## ScCo₂Ga (space group Pmma)
ML-DFT-r2SCAN results
log moment slope with log volume: 1.1

## Ba₁₀Ca₃HfAs₁₀ (space group P2₁)
ML-r2SCAN+rVV10 results
predicted least direct gap with spin-orbit coupling: 1.2 eV

## Dy₂O₂Se (space group P3̄m1)
ML-DFT-HSE06 results
remark: 4f levels left out
predicted band gap with spin-orbit coupling: 2.9 eV

## K(110) on Na2O(111) (antifluorite structure)
ML-r2SCAN+rVV10 results
spacing: 2.9 Å

## Ca₆Sn₂OCl (space group Fm3̄m)
ML-DFT-r2SCAN results
reflectance (650 nm): 33 %

## Mn(CO3)(SeO4) (space group P21/m)
ML-r2SCAN+U+rVV10 results
magnon bandwidth: 7 meV

## BaCaMn2Ti2 (space group P-3m1)
ML-DFT-r2SCAN results
lowest plasma frequency: 1.0 eV

## Zr₂B₅ (space group R3̄m)
ML-DFT-r2SCAN results
density: 5.6 g/cm³